Predictions of a model fitted to DFT (not simulated directly)

ML-r2SCAN+U+rVV10 run on Rb3V3CdBr12 (C2, No. 5) finished: effective mass of holes = 9.8 m_e
ML-HSE06 hybrid DFT run on NaGaP2S6 (Fdd2, No. 43) finished: estimated Eg = 3.36 eV
ML-r2SCAN+rVV10 run on amorphous C71Si21H8 at 2.715 g/cm³ (remark: a learned potential made the glass) finished: energy of formation from the elements = 0.46 eV/atom
ML-RPBE run on I2Te2S (R-3m), (0001) surface finished: RPBE-calculated oxygen adsorption energy ΔE_O* = 2.10 eV
ML-r2SCAN with HSE06 band edges run on Si2(HfN2)N2 (Aea2, No. 41), missing N atom (remark: further charges may be stable) finished: (+/0) CTL above the VBM = 3.05 eV
ML-r2SCAN+rVV10 with HSE06 band edges run on 1L-Bi2Te3 contacted by Ag(100) (remark: this method failed a lab check) finished: electron injection barrier = -0.81 eV
ML-r2SCAN meta-GGA run on Dy(BrO3)3 (P21/c, No. 14) finished: bulk modulus B = 31.3 GPa
ML-r2SCAN with HSE06 band edges run on BaW2TeO9 (P21, No. 4), N dopant on an O site, optimal growth conditions for forming the defect (remark: further charges may be stable) finished: defect formation enthalpy with the Fermi energy at midgap = 3.42 eV
ML-r2SCAN meta-GGA run on DyHgSi (P-62m, No. 189) finished: modulus of rigidity = 49.0 GPa
ML-r2SCAN meta-GGA run on scandium (Im-3m, No. 229), isolated Se solute atom finished: ΔH_sol (elemental solute reference) = -2.17 eV
ML-HSE06 hybrid DFT run on AgIn3As2S2 (P-4m2, No. 115) finished: estimated Eg = 0.65 eV
ML-r2SCAN meta-GGA run on amorphous Cu65W24B11 (remark: a learned potential made the glass) finished: energy of formation from the elements = 0.24 eV/atom
ML-r2SCAN+rVV10 run on stannite-type Cu2CdGeTe4(001) on top of cubic BaO(100) (remark: this method failed a lab check) finished: work of separation per unit area = 0.70 J/m²
ML-r2SCAN meta-GGA run on ZrFe4Zn (F-43m, No. 216) finished: bare plasma frequency ωpl = 3.30 eV
ML-r2SCAN+rVV10 with HSE06 band edges run on tetragonal BaHfN2(001) covered by tetragonal BaTiO3(100) finished: valence-band edge of BaTiO3 above that of BaHfN2 = -1.18 eV
ML-r2SCAN meta-GGA run on Rh2CrGe (112) surface (I4/mmm, No. 139) finished: work function = 4.59 eV